# Values estimated by a neural network for materials that may not exist (not simulated directly)

Calculations on amorphous magnesium aluminum scandium oxide (Mg0.46Al0.33Sc0.21O1.27) with ML-HSE06 (remark: a learned potential made the glass) yield a predicted band gap including tail states of 4.89 eV.